compound; symmetry; theory; density [g/cm³]
C8H7BrO3; P21; ML-r²SCAN+rVV10; 1.93
orthorhombic AcSn2; Cmmm, #65; ML-r2SCAN; 7.89
orthorhombic Mg6Ru5Ga; Immm, #71; ML-r2SCAN; 6.45
tetragonal Y2Al6Ga3Ir3; P4/mmm, #123; ML-r2SCAN; 7.77
hexagonal YZrO2N; P6_3cm, #185; ML-r2SCAN; 5.45
tetragonal Na2BeGe2S6; I4/mcm, #140; ML-r²SCAN+rVV10; 2.68
trigonal MgCo2Zn3Ga2; P3m1, #156; ML-r2SCAN; 6.91
tetragonal CaCdHgPbSe4; I4/mmm, #139; ML-r²SCAN+rVV10; 7.14